Surrogate-model predictions

- SiC, Cd(Si) diffusing via V(Si), q = +2, 4H: ML-estimated r2SCAN migration barrier 4.37 eV
- wurtzite AlN (P63mc), nearest-neighbour configuration of the N monovacancy and the W-on-Al substitution: ML-estimated HSE06 (remark: shallow levels aren't counted) energy of the +2/+1 transition above the valence band top 2.72 eV
- polar orthorhombic HfO2, Ti at a site normally held by Hf in the first coordination shell of Mo substituting for Hf: estimated HSE06 reaction energy gain for Mo_Hf(-1) + Ti_Hf(-2) → Mo_Hf–Ti_Hf(-3) -0.08 eV
- α-Al2O3, Si_Al-Si_Al pair: ML-estimated HSE06 (remark: shallow levels aren't counted) position of the 0/-2 level above the VBM 6.9 eV